Surrogate-model predictions

neodymium monotelluride (100) (Fm-3m) on Bi₂Te₂Se(0001) (R-3m)
functional: ML-estimated r²SCAN+rVV10
remark: this method failed a lab check: work of separation
interface separation energy: 0.5 J/m^2

Al3Sc(111) on KBr(001) (rock salt structure)
functional: ML-estimated r²SCAN+rVV10
remark: this method failed a lab check: a work of adhesion's change between two substrates
work of interfacial separation per unit area: 0.35 J/m^2

Rh(111) on MoC(10−11) (tungsten carbide structure)
functional: ML-estimated r²SCAN+rVV10
remark: this method has passed no lab check, and failed one on pairs that react
work of interfacial separation per unit area: 4.59 J/m^2

barium ditelluride (101) (I4/mcm) on aluminum phosphide (100) (F-43m)
functional: ML-estimated r²SCAN+rVV10
interface separation energy: 0.92 J/m^2